Values estimated by a neural network for real and hypothetical materials (not first-principles results)

ML-r2SCAN+rVV10 run on Cs2Pu3S6 (C2/m) finished: ρ0λ along the best axis = 124 ×10⁻¹⁶ Ω m²
ML-r2SCAN run on Pd5Mg2Pt2 (P-1) finished: CIELAB lightness L* = 83.0